Surrogate-model predictions

| formula | theory | remark | result |
|---|---|---|---|
| Ti3InN(110)/Ag(110) stack | ML-r²SCAN+rVV10 | - | ideal work of separation (W_sep) 3.68 J/m^2 |
| LaCu2(10-11)/CuAu(001) stack | ML-r²SCAN+rVV10 | - | ideal work of separation (W_sep) 2.77 J/m^2 |
| F-43m ZnSe(111)A on Fddd RuAl2(001) | ML-r²SCAN+rVV10 | - | ideal work of separation (W_sep) 1.14 J/m^2 |
| ZrNi3(10-10)/Ge2ON2(100) stack | ML-r²SCAN+rVV10 | this method failed a lab check: work of separation | ideal work of separation (W_sep) 3.25 J/m^2 |
| Zr(0001) coating on Nb2C(01−12) | ML-r²SCAN+rVV10 | this method has passed no lab check, and failed one on pairs that react | separation work 3.78 J/m^2 |
| Pnma Ir2Si(100) on Fm-3m HoN(100) | ML-r²SCAN+rVV10 | this method failed a lab check: work of separation | ideal work of separation (W_sep) 2.89 J/m^2 |
| Co2MnGe(111)/NbGe2(10-10) stack | ML-r²SCAN+rVV10 | - | ideal work of separation (W_sep) 4.08 J/m^2 |
| PdCoO2(0001)/Ba2SnO4(001) stack | ML-r²SCAN+rVV10 | this method failed a lab check: work of separation | ideal work of separation (W_sep) 1.2 J/m^2 |